According to ML-DFT (r2SCAN), HfO<sub>2</sub>-WO<sub>3</sub>-In<sub>2</sub>O<sub>3</sub> glass (molar ratio 81.5:12.7:5.8) (remark: a learned potential made the glass) has a static k value of 17.7.
At the ML-HSE06 + spin-orbit coupling level, the AlAs<sub>0.4375</sub>P<sub>0.5625</sub>/In<sub>0.4375</sub>Ga<sub>0.5625</sub>P heterojunction grown on GaAs(110) (remark: this method failed a lab check) shows a conduction band offset E<sub>c</sub>(In<sub>0.4375</sub>Ga<sub>0.5625</sub>P) − E<sub>c</sub>(AlAs<sub>0.4375</sub>P<sub>0.5625</sub>) of 0.23 eV.
According to ML-DFT (r2SCAN), BaGa<sub>2</sub>As<sub>2</sub>O<sub>7</sub> [Pbam] has a m<sub>e</sub>* of 1.27 m_0.
At the ML-hybrid DFT (HSE06) level, YbSbO<sub>4</sub> [I4<sub>1</sub>/amd] shows an estimated bandgap of 4.57 eV.
At the ML-r²SCAN, quasi-harmonic to first order level, EuAsO<sub>2</sub>Cl [P2<sub>1</sub>/m] shows an average linear CTE at 300 K (r2SCAN) of 17.5 ppm/°C.
At the ML-DFT (r2SCAN) level, Ti<sub>9</sub>Zn<sub>4</sub>Cu<sub>8</sub>Ag<sub>2</sub> [P3m1] shows a formation enthalpy of -0.12 eV per atom.
According to ML-DFT (r2SCAN), the (101) face of Na<sub>3</sub>TaO<sub>4</sub> [C2/m] (from the bulk band edges) has an ionization potential of 5.41 eV.
At the ML-r²SCAN+rVV10 level, monoclinic NaScGe2Cl8 [C2/m, No. 12] shows an estimated bandgap of 2.98 eV.
At the ML-r²SCAN on a learned potential's paths level, Y vacancy migration in CaYIr<sub>4</sub> [F-43m] (path: the easiest) shows an activation barrier for hopping of 2.31 eV.
According to ML-DFT (r2SCAN), Ta5Mn3AlFe15 [Cm] has a formation enthalpy of -0.06 eV per atom.
At the ML-r²SCAN with HSE06 band edges level, a Ca interstitial (Ca<sub>i</sub>) in CaSO<sub>4</sub> [I4<sub>1</sub>/a] (remark: further charges may be stable) shows a (1+/0) CTL above the VBM of 5.14 eV.
At the ML-HSE06 + spin-orbit coupling level, the Zn<sub>0.1875</sub>Mg<sub>0.8125</sub>S/Zn<sub>0.75</sub>Mg<sub>0.25</sub>Se<sub>0.6875</sub>Te<sub>0.3125</sub> heterojunction grown on ZnSe(001) (remark: this method failed a lab check) shows a valence band offset E<sub>v</sub>(Zn<sub>0.1875</sub>Mg<sub>0.8125</sub>S) − E<sub>v</sub>(Zn<sub>0.75</sub>Mg<sub>0.25</sub>Se<sub>0.6875</sub>Te<sub>0.3125</sub>) of -1.88 eV.
According to ML-r²SCAN+rVV10, SnO<sub>2</sub>/Ga<sub>2</sub>O<sub>3</sub>-doped In<sub>2</sub>O<sub>3</sub> glass (16.5 mol% SnO<sub>2</sub> and 3.7 mol% Ga<sub>2</sub>O<sub>3</sub>) (remark: a learned potential made the glass) has an E-modulus of 111 GPa.
According to ML-DFT (r2SCAN), a tetraberyllium boride/silicon(100) Schottky contact has an interfacial energy per unit area (γ<sub>int</sub>) of 1.49 J/m^2.
At the ML-r²SCAN+rVV10 level, Si<sub>0.74</sub>Ca<sub>0.26</sub>O<sub>1.1</sub>N<sub>0.43</sub> glass (remark: a learned potential made the glass) shows an E-modulus of 99 GPa.
At the ML-DFT (r2SCAN) level, SrRa<sub>2</sub>HgF<sub>8</sub> [P6<sub>3</sub>/m] shows a hole eff. mass of 8.9 m_0.
At the ML-r²SCAN+rVV10 level, the (201) face of CsKCu<sub>2</sub>TeS [Pmmn] (from the bulk band edges) shows an ionization potential of 3.74 eV.
At the ML-DFT (r2SCAN) level, Tl<sub>3</sub>Y on top of silica (remark: a learned potential made the glass) shows a work per unit area to separate the interface without relaxation of 0.37 J/m^2.
According to ML-RPBE, the (100) face of LuMnIr<sub>4</sub> [F-43m] has a RPBE-calculated hydrogen adsorption energy ΔE_H* of -0.63 eV.
According to ML-r²SCAN with HSE06's shift, amorphous Si49As20P10Te21 (remark: a learned potential made the glass; this method failed a lab check) has an estimated optical band gap (Tauc) of 1.02 eV.
According to ML-HSE06 + spin-orbit coupling, the indium arsenide/AlAs<sub>0.625</sub>Sb<sub>0.375</sub> heterojunction grown on In<sub>0.6875</sub>Al<sub>0.3125</sub>As(001) (remark: this method failed a lab check) has a valence band offset E<sub>v</sub>(InAs) − E<sub>v</sub>(AlAs<sub>0.625</sub>Sb<sub>0.375</sub>) of 0.13 eV.
At the ML-hybrid DFT (HSE06) level, As<sub>69</sub>Ga<sub>31</sub> glass (remark: a learned potential made the glass) shows an estimated electronic gap not counting tail states of 1.94 eV.
At the ML-hybrid DFT (HSE06) level, PdIn<sub>7</sub>Br<sub>12</sub> [R-3] shows a high-frequency dielectric constant ε<sub>∞</sub> of 5.98.
At the ML-DFT (r2SCAN) level, Li<sub>3</sub>Ga(LuO<sub>3</sub>)<sub>2</sub> [P-1] shows a m<sub>e</sub>* of 0.49 m_0.